Properties predicted by machine learning for real and hypothetical materials (not calculations)

Li3SbO4 (space group Pmn2_1), V_O by ML-HSE06 (remark: further charges may be stable) -> transition level above valence band (+1/0) 1.91 eV